Estimates for ideal, clean interfaces

| Crystal | Functional | Remark | W_sep [J/m^2] |
|---|---|---|---|
| Ga (010)/Li₂O (110) (antifluorite type) interface | surrogate r²SCAN+rVV10 | this method failed a lab check: a work of adhesion's change between two substrates | 0.9 |